Values estimated by a neural network for materials that may not exist (not calculations).

Within ML-DFT (r2SCAN), cadmium in aluminum at 650 K is found to have a grain boundary segregation free energy of -0.37 eV.

Within ML-DFT (r2SCAN), H solute in hcp Co at 700 K is found to have a grain boundary segregation free energy of -0.17 eV.

zirconium in iridium at 900 K was studied in ML-DFT (r2SCAN), where its grain boundary segregation free energy equals -0.73 eV.

Nb in Mo at 900 K was studied in ML-DFT (r2SCAN), where its grain boundary segregation free energy equals -0.11 eV.